Neural-network predictions for possibly hypothetical materials

Q: What does ML-r2SCAN give for Sr3Mo in contact with a-ZrO2 (remark: a learned potential made the glass)?
A: The ideal work of separation with unrelaxed surfaces is 3.12 J/m².

Task: estimate the ML-r²SCAN+rVV10 with HSE06 band edges result for Pnnm RuP2(010) on P4/ncc Sr3SiO5(101).
Answer: VBO (RuP2 relative to Sr3SiO5) 1.91 eV

Q: What does ML-r²SCAN+rVV10 give for the Pt3Sn (111)/Al-terminated Ti2AlN (0001) interface (remark: this method failed a lab check)?
A: The W_sep is 3.72 J/m².

Q: What does ML-r²SCAN+rVV10 give for FrCsTcCl5F (R3)?
A: The CBM effective mass is 22.5 m_0.